Provenance: each value below was estimated by a machine-learned model emulating the named method, and none was calculated or measured. Some random noise has been added.

At the ML-estimated HSE06 level, the defect-pair binding energy (all species neutral, positive for attraction) for the Si_O substitutional defect paired with vanadium at an interstitial site at nearest-neighbour distance in Cu2O is about 1.1 eV.
If you need the work of separation for Bi(0001) in contact with wurtzite-type AlN(10-10) across an interface containing C at a dose of 3.7e14 cm^-2 (remark: not checked against measurements), ML-estimated r2SCAN gives 0.6 J/m².
With the ML-estimated HSE06 functional, the defect-pair binding energy for a complex of B substituting for Ga and one P atom in place of a host O atom at nearest-neighbour separation in β-Ga2O3 (remark: all defects neutral) works out to 0.0 eV.
Going by ML-estimated r2SCAN, the segregation energy (dopant energy at the best interface site minus that inside the semiconductor) for a single Li interstitial where Zr2Cu meets Si(111) (remark: an idealized interface) should be about -0.6 eV.
